{"compound": "lead titanate/BiSc₀.₂₅In₀.₇₅O₃ heterostructure on a (001) AgTaO₃ substrate", "method": "an ML model of a dielectric-dependent hybrid + SOC", "remark": "this method failed a lab check", "ΔEv (first layer relative to the second layer) [eV]": 0.2}
{"compound": "β-Al₀.₇₅Ga₁.₂₅O₃/β-In₀.₅Ga₁.₅O₃ heterostructure on a (−201) β-Ga₂O₃ substrate", "method": "an ML model of a dielectric-dependent hybrid + SOC", "remark": "this method failed a lab check", "ΔEv (first layer relative to the second layer) [eV]": -0.4}
{"compound": "lanthanum lutetium oxide/calcium hafnate heterostructure on a (001) Ba₀.₅Pb₀.₅Hf₀.₇₅Sn₀.₂₅O₃ substrate", "method": "an ML model of a dielectric-dependent hybrid + SOC", "remark": "this method failed a lab check", "ΔEv (first layer relative to the second layer) [eV]": 0.8}
{"compound": "β-Al0.5In0.5GaO3/β-Al0.25Ga1.75O3 on β-In0.25Ga1.75O3(001)", "method": "an ML model of a dielectric-dependent hybrid + SOC", "remark": "this method failed a lab check", "ΔEv (first layer relative to the second layer) [eV]": 0.1}